Estimated by a model fitted to DFT

Formula	System	Functional	Remark	Result
rutile GeO2	complex of Sc in place of one Ge atom and a vacancy on the Ge site	surrogate HSE06	-	association energy for Sc_Ge(-1) + v_Ge(-3) → Sc_Ge–v_Ge(-4) -0.25 eV
zinc-blende GaSb	Na occupying one Ga site and the Mg_Ga substitutional defect side by side	ML-estimated HSE06	shallow levels aren't counted	charge transition level (0/-1) below the conduction band minimum 0.66 eV